Formula & Space group & Theory & Predicted band-gap energy [eV] \\
\hline
Sc$_2$InAgSn$_2$ & No. 156 & ML-HSE06 & 0.00 \\
CsSc$_2$TaO$_6$ & No. 148 & ML-PBE0 & 6.57 \\